# Predictions of a model fitted to DFT for possibly hypothetical materials (not simulated directly)

We ran ML-r²SCAN+rVV10 with HSE06 band edges on P63/mmc Ti(10-11) on Pa-3 MgTe2(110) (remark: this method failed a lab check) and found that its n-type SBH is 0.54 eV. When K₂LiCoH₆ (R3̄m) is calculated with ML-r²SCAN, the high-frequency dielectric constant ε∞ (r2SCAN) is 3.17.